Estimates for ideal, clean interfaces

Q: What does ML-estimated r2SCAN+rVV10 give for I-43m Pd16S7(110) on Fm-3m Mg2Ge(110) (remark: this method failed a lab check: work of separation)?
A: The work of separation is 2.61 J m⁻².

Q: What does ML-estimated r2SCAN+rVV10 give for BiOCl (001) covered by Cu2ZnSnS4 (100)?
A: The work of separation is 0.25 J m⁻².